Estimates from a network trained on simulations for real and hypothetical materials:

When SrAs2O6 (C2/m) (at a temperature of 300 K) is calculated with ML-r2SCAN+rVV10, the phonon thermal conductivity κph in grains of size 100 nm is 8.2 W/m·K.
We ran ML-DFT-r2SCAN on CaV3O8 (P21/m) and found that its spacing between the uppermost valence band and the next one of like spin is 0.006 eV.
We ran ML-DFT-r2SCAN on Ca8Zn19Ga2Pt2 (R-3c) and found that its interband ε2 at 1.5 eV is 27.8.
When Sr3SiSn6IrPt2 (P2/m) is calculated with ML-DFT-r2SCAN, the maximum sphere-projected spin moment is 0.31 μB.
When tin monosulfide (P63/mmc) (at a temperature of 300 K) is calculated with ML-r2SCAN+rVV10, the phonon thermal conductivity is 2.13 W/m·K.
We ran ML-DFT-r2SCAN on Sb4As (R-3m) and found that its density of states at the Fermi energy is 0.440 per eV per atom.
We ran ML-r2SCAN+rVV10 on the interface between V(110) and CoSi2(111) (remark: this method failed a lab check) and found that its equilibrium contact angle is 53 degrees.
When Hf2VIr3 (Pmmm) is calculated with ML-DFT-r2SCAN, the ρ·λ is 14.5 ×10⁻¹⁶ Ω m².
We ran ML-r2SCAN+rVV10 shifted to the HSE06 gap on CaLaBiTeSe3 (R3m) and found that its birefringence in the long-wavelength limit is 0.124.
We ran ML-r2SCAN+rVV10 on La4ZrAs5 (I4) and found that its maximum ρλ over the transport axes is 43.2 ×10⁻¹⁶ Ω m².
When Nb12Mg3Sb (Pmmm) is calculated with ML-DFT-r2SCAN, the reflectivity (450 nm) is 56.3 %.
When RbAu(ClO3)4 (C2) is calculated with ML-DFT-r2SCAN, the Debye temperature from the mean phonon frequency is 816 K.